# A fitted model's guesses for materials that may not exist (not calculations)

[ML-DFT (r2SCAN)] SrGe in contact with GaP(001): areal energy density of the interface = -0.10 J/m²